Every entry in this file is a machine-learned estimate of what the listed functional would return, not a calculated or measured result. Some random noise has been added.

The estimated r²SCAN value of the segregation energy (dopant energy at the best interface site minus that inside the semiconductor) for the sulfur-on-Si substitution at the interface between Nb2Se3 and Si(110) (remark: an idealized interface) is -2.7 eV.
System: an overlayer of Sn(100) on YF3(010) with 9.0e14 atoms/cm² of silicon at the buried interface (remark: this method failed a lab check: a work of adhesion's change between two substrates); functional: estimated r2SCAN+rVV10; relaxed work of separation (cost per unit area of detaching the film, with the impurity on the more favourable face): 0.3 J/m².
Modelling the Ru(0001)/PbO(001) interface with an amount of silicon equivalent to 0.53 ML (remark: this method failed a lab check: a work of adhesion's change between two substrates) with estimated r2SCAN+rVV10, one finds that the relaxed interfacial work of separation is about 0.51 J/m².
Note on a Mn–Sc defect pair (Mn$_{i}$–Sc$_{i}$) in beta-gallium(III) oxide (C2/m, No. 12): E$_b$ (> 0 is attractive) for neutral defects with estimated HSE is about 0.5 eV.
Method: estimated r²SCAN; property: interface segregation energy (lowest-energy interface site minus semiconductor bulk site); structure: the antimony-on-Si substitution located at the Si(100)/Sc3Si5 boundary (remark: an idealized interface); value: -1.3 eV.
Entry for Co-terminated CoSi(111) coated with W(110), with carbon at an areal density of 7.0 nm^-2 at the boundary (remark: this method has passed no lab check, and failed one on pairs that react): estimated r2SCAN+rVV10 interfacial work of separation (both surfaces relaxed, impurity retained by the one that binds it more strongly) = 3.5 J/m².
We consider the dopant-decorated vacancy NAl2V in diamond cubic silicon (Fd-3m) (remark: all defects neutral), for which the estimated HSE cumulative binding energy is about 4.4 eV.
For the segregation energy (energy change on moving the dopant from inside the semiconductor to its most stable interface site) of an interface between IrGe (MnP type) and Si(111) containing interstitial zirconium (remark: an idealized interface), estimated r²SCAN yields -3.4 eV.
